I41/amd ZrSiO4(100) on Immm K2PtS2(011) was studied in ML-r2SCAN+rVV10 (remark: this method failed a lab check), where its interface separation energy equals 0.52 J/m².